| compound | space group | method | me* [m0] |
|---|---|---|---|
| C6Br8N4Cl2 | C2/m | ML-r2SCAN+rVV10 | 3.3 |